Calculated results with some random noise added

quartz (silica) (space group No. 154), defect pair of oxygen-site nitrogen and silicon-site boron (N_O–B_Si)
functional: approximate DFT-HSE06
remark: B_Si–N_O(+2) has rearranged away from the named sites; the host may rearrange around B_Si–N_O(+2)
charge-state transition level (2+/1+) referenced to the VBM: 0.62 eV

ordered Hf0.5Zr0.5O2 (space group No. 7), defect pair of hafnium-site strontium and hafnium-site lanthanum (Sr_Hf–La_Hf), compositionally ordered alloy
functional: approximate DFT-HSE06
remark: the host may rearrange around La_Hf–Sr_Hf(-1)
charge-state transition level (1-/3-) referenced to the VBM: 1.31 eV

cubic scandium oxide (space group No. 206), scandium–oxygen divacancy (V_Sc–V_O)
functional: approximate DFT-HSE06
remark: the host may rearrange around v_O–v_Sc(+2)
charge-state transition level (2+/1-) referenced to the VBM: 1.6 eV

o-hafnium oxide (space group No. 29), defect pair of a vacancy on the oxygen sublattice and hafnium-site lanthanum (V_O–La_Hf)
functional: approximate DFT-HSE06
charge-state transition level (1-/3-) referenced to the VBM: 5.15 eV

alpha-Al2O3 (space group R-3c), C on Al's site next to Ge on Al's site
functional: approximate DFT-HSE06
charge-state transition level (2+/1+) referenced to the VBM: 4.64 eV

3C-gallium phosphide, defect pair of gallium-site silicon and phosphorus-site nitrogen (Si_Ga–N_P)
functional: approximate DFT-HSE06
charge-state transition level (1+/0) referenced to the VBM: 1.99 eV

zincite (zinc oxide), defect pair of zinc-site copper and oxygen-site chlorine (Cu_Zn–Cl_O)
functional: approximate DFT-HSE06
charge-state transition level (1+/0) referenced to the VBM: 2.77 eV

sinoite (disilicon dinitride oxide), defect pair of a vacancy on the nitrogen sublattice and oxygen-site fluorine (V_N–F_O)
functional: approximate DFT-HSE06
remark: F_O–v_N(+4) may not be converged; F_O–v_N can rearrange into a lower defect; at or just beyond a band edge in HSE06
charge-state transition level (4+/2+) referenced to the VBM: -0.1 eV

monoclinic zirconia, defect pair of a vacancy on the zirconium sublattice and zirconium-site hafnium (V_Zr–Hf_Zr)
functional: approximate DFT-HSE06
remark: the host may rearrange around Hf_Zr–v_Zr(-1); Hf_Zr–v_Zr can rearrange into a lower defect
charge-state transition level (1-/4-) referenced to the VBM: 1.52 eV

β-silicon nitride, defect pair of silicon-site titanium and nitrogen-site carbon (Ti_Si–C_N)
functional: approximate DFT-HSE06
charge-state transition level (1-/2-) referenced to the VBM: 4.37 eV

hexagonal lanthanum oxide, defect pair of a vacancy on the oxygen sublattice and lanthanum-site silicon (V_O–Si_La)
functional: approximate DFT-HSE06
charge-state transition level (1-/2-) referenced to the VBM: 4.65 eV

tetragonal strontium titanate (space group No. 140), defect pair of strontium-site sodium and titanium-site magnesium (Na_Sr–Mg_Ti)
functional: approximate DFT-HSE06
remark: sensitive to the host's soft mode; the perfect host can distort, which the reference lacks; the host may rearrange around Mg_Ti–Na_Sr(0); the host may rearrange around Mg_Ti–Na_Sr(-1)
charge-state transition level (0/1-) referenced to the VBM: 0.77 eV